Please note that all values here are machine-learned estimates of the indicated method's results, not actual calculations or measurements. Some random noise has been added.

Entry for the S_Ge–Sb_Si pair in zinc-blende Si0.5Ge0.5 (No. 216, ordered arrangement of the alloy atoms): surrogate HSE06 binding energy E_b (neutral pair from neutral constituents, energy released on pairing) = 1.3 eV.
If surrogate HSE06 is used for a complex of one vacancy and one N and one Al on adjoining lattice sites in diamond-cubic Ge (Fd-3m) (remark: all defects neutral), the resulting cumulative binding energy is about 2.2 eV.
Property: capture energy (drop in energy on adding one neutral interstitial to the neutral cluster); system: the vacancy-centred Be4V cluster in diamond cubic Si (Fd-3m) after capturing oxygen at an interstitial site; surrogate HSE06 value: 2.21 eV.
In surrogate HSE06, the association energy (energy cost of separating the pair) for neutral pair from neutral constituents associated with Sn on Ge's site next to interstitial C in diamond-cubic Ge (Fd-3m) is 0.34 eV.
Method: surrogate HSE06; property: cluster binding energy (isolated neutral vacancy and dopants minus the neutral cluster); structure: a complex of one vacancy and one Al and three As on adjoining lattice sites in diamond-cubic germanium; value: about 4.9 eV.
Within the surrogate HSE06 approximation, the neutral-interstitial binding energy for a single zirconium interstitial held at the dopant-decorated vacancy Ge4V in diamond cubic silicon takes the value about 3.0 eV.
Result for a defect pair of a Zr substitutional and a B interstitial defect (Zr_Si–B_i) in Si, surrogate HSE06 level, complex binding energy (isolated defects minus complex) for neutral defects: 3.6 eV.
The surrogate HSE06 complex binding energy (neutral defects, energy released on pairing) for the oxygen-bromine pair (O_i–Br_Si) in zincblende Si0.5Ge0.5 (No. 216, long-range-ordered alloy) is 0.7 eV.
In surrogate HSE06, the pairing energy for neutral pair from neutral constituents (positive = bound) associated with an Y–Ag defect pair (YSi–AgSi) in Si-I is 1.9 eV.
For a vacancy with two Te and one Ga on neighbouring lattice sites in diamond-cubic germanium (Fd3̄m) (remark: all defects neutral), we find the surrogate HSE06 overall binding energy to be 5.4 eV.
Using surrogate HSE06, we find that the E_b (energy released on pairing) for neutral pair from neutral constituents for interstitial Pd next to interstitial Zn in diamond-cubic Ge (Fd-3m) is about 1.3 eV.
For reference, the surrogate HSE06 incremental binding energy (separate cluster and interstitial minus the combined complex, all neutral) for the defect in diamond cubic Si (Fd-3m) made by adding the Co_i defect to the vacancy-dopant cluster In4V is 1.69 eV.
The interstitial trapping energy (energy before capture minus energy after, neutral charge states throughout) that surrogate HSE06 assigns to one iron atom in an interstitial position attached to a monovacancy with three Se substituted in its first shell in Si is 1.0 eV.
For a Ta(Si)-Hf(i) pair in diamond cubic elemental silicon (Fd-3m, cubic), the surrogate HSE06 binding energy (positive if they attract) (between neutral defects) is about 2.14 eV.
Based on surrogate HSE06, the complex binding energy (neutral pair from neutral constituents, positive means attraction) for the vacancy-Na pair (V$_{Ge}$–Na$_{Si}$) in zinc-blende SiGe (No. 216, atomically ordered alloy) is estimated at 2.2 eV.
For the binding energy of the complex (isolated defects minus complex) for neutral defects for a substitutional F dopant adjacent to a substitutional Nb dopant in Si, the surrogate HSE06 value is 2.51 eV.
